Machine-learning estimates for known or invented materials:

[ML-HSE06 with spin–orbit coupling] CdS₀.₂₅Te₀.₇₅/Cd₀.₆₈₇₅Mg₀.₃₁₂₅Te heterojunction on CdTe(001) (remark: this method failed a lab check): CBO (Cd₀.₆₈₇₅Mg₀.₃₁₂₅Te relative to CdS₀.₂₅Te₀.₇₅) = 0.55 eV
[ML-HSE06 with spin–orbit coupling] GaAs/AlAs0.1875Sb0.8125 on InP(001) (remark: this method failed a lab check): CBO (AlAs₀.₁₈₇₅Sb₀.₈₁₂₅ relative to GaAs) = 0.63 eV
[ML-HSE06 with spin–orbit coupling] In₀.₁₈₇₅Al₀.₆₂₅Ga₀.₁₈₇₅As₀.₃₇₅P₀.₆₂₅/In₀.₁₈₇₅Al₀.₃₁₂₅Ga₀.₅As heterojunction on GaAs(001) (remark: this method failed a lab check): CBO (In₀.₁₈₇₅Al₀.₃₁₂₅Ga₀.₅As relative to In₀.₁₈₇₅Al₀.₆₂₅Ga₀.₁₈₇₅As₀.₃₇₅P₀.₆₂₅) = 0.05 eV
[ML-HSE06 with spin–orbit coupling] zinc selenide/In₀.₇₅Ga₀.₂₅As₀.₁₈₇₅P₀.₈₁₂₅ heterojunction on GaAs(001) (remark: this method failed a lab check): CBO (In₀.₇₅Ga₀.₂₅As₀.₁₈₇₅P₀.₈₁₂₅ relative to ZnSe) = -0.30 eV
[ML-HSE06 with spin–orbit coupling] In0.625Al0.1875Ga0.1875As/InAs on InAs(110) (remark: this method failed a lab check): CBO (InAs relative to In₀.₆₂₅Al₀.₁₈₇₅Ga₀.₁₈₇₅As) = -0.12 eV
[ML-HSE06 with spin–orbit coupling] In₀.₅Ga₀.₅As₀.₉₃₇₅P₀.₀₆₂₅/Hg₀.₁₂₅Cd₀.₈₇₅S heterojunction on In₀.₁₈₇₅Al₀.₈₁₂₅Sb(001) (remark: this method failed a lab check): CBO (Hg₀.₁₂₅Cd₀.₈₇₅S relative to In₀.₅Ga₀.₅As₀.₉₃₇₅P₀.₀₆₂₅) = 0.22 eV
[ML-HSE06 with spin–orbit coupling] AlAs₀.₅P₀.₅/Al₀.₃₇₅Ga₀.₆₂₅As heterojunction on GaAs(110) (remark: this method failed a lab check): CBO (Al₀.₃₇₅Ga₀.₆₂₅As relative to AlAs₀.₅P₀.₅) = 0.36 eV
[ML-HSE06 with spin–orbit coupling] Si0.5Ge0.375Sn0.125/Si0.3125Ge0.6875 on Si0.5Ge0.5(001) (remark: this method failed a lab check): CBO (Si₀.₃₁₂₅Ge₀.₆₈₇₅ relative to Si₀.₅Ge₀.₃₇₅Sn₀.₁₂₅) = 0.13 eV